Machine-learning estimates, not calculations

Compound; Space group; Case; Functional; Result
o-hafnia; Pca21; H_i-Fe_Hf; ML-estimated HSE06; binding energy (positive if they attract) (between neutral defects) 4.64 eV
4H-SiC; P63mc; Bi on C's site next to Sb on C's site; ML-estimated HSE06; binding energy (positive if they attract) (Bi_C(-1) + Sb_C(+1) → Bi_C–Sb_C(0)) 0.28 eV